Estimates, from a fitted model

Each compound, then its ML-estimated Debye temperature [K]
CaSiP [P4/nmm]: 430
MgN₀.₀₆O₀.₉₄: 920
CaAg₂O₂: 260
FePt₂Se₂: 220
CeCr₆Ge₆: 440
ZrCrTe3: 210
SrRhSi3: 360
LaGe₃Ru: 300